Q: What does ML-HSE06 on a learned potential's paths give for Ra migration by the vacancy mechanism in RaTi4O9 (Pmmn) (charge: 2, path: the easiest)?
A: The migration energy barrier is 1.5 eV.

Task: estimate the ML-r²SCAN on a learned potential's paths result for Ca interstitial migration in Cr<sub>4</sub>CaS<sub>8</sub> (R-3m) (path: the easiest).
Answer: migration energy barrier 0.9 eV